These calculated values have been blurred a little, so none is exact.

Estimated E_bind (positive = bound) for Y_Hf⁻ + H_i⁺ -> (Y_Hf-H_i)⁰ for the hydrogen–yttrium complex (H_i–Y_Hf) in monoclinic HZO (HfZrO4) (Pc, an ordered alloy) (approximate PBE0): 0.25 eV.
If you need the E_bind (positive = bound) for S_O⁰ + H_i⁺ -> (S_O-H_i)⁺ for the hydrogen–sulfur complex (H_i–S_O) in wurtzite zinc oxide (P63mc), approximate HSE06 gives about -0.29 eV.
For the vacancy–aluminum complex (Vac_O–Al_Y) in cubic yttrium oxide (Ia-3), approximate r2SCAN gives the E_bind (positive = bound) for Al_Y⁰ + Vac_O²⁺ -> (Al_Y-Vac_O)²⁺ as 1.7 eV.
If approximate PBE0 is used for N on O's site next to Nb on Hf's site in monoclinic HfO2 (P21/c) (remark: N_O–Nb_Hf(+6) may not be converged; N_O(+5) may not be converged), the resulting E_bind (positive = bound) for N_O⁵⁺ + Nb_Hf⁺ -> (N_O-Nb_Hf)⁶⁺ is -1.14 eV.
We report the approximate PBE0 E_bind (positive = bound) for La_Ca⁰ + Vac_F⁻ -> (La_Ca-Vac_F)⁻ for the vacancy–lanthanum complex (Vac_F–La_Ca) in cubic calcium fluoride as 0.38 eV.
For reference, the approximate r2SCAN E_bind (positive = bound) for Mg_In⁻ + Vac_In³⁻ -> (Mg_In-Vac_In)⁴⁻ for the vacancy–magnesium complex (Vac_In–Mg_In) in c-indium oxide (remark: Mg_In–v_In(-4) may not be converged) is about -1.29 eV.
As for the tantalum–tin complex (Ta_Hf–Sn_Hf) in monoclinic hafnium oxide (P21/c) (remark: some electrons of Sn_Hf–Ta_Hf(-2) may be the host's own), the E_bind (positive = bound) for Sn_Hf²⁻ + Ta_Hf⁰ -> (Sn_Hf-Ta_Hf)²⁻ with approximate HSE06 comes out at 0.1 eV.
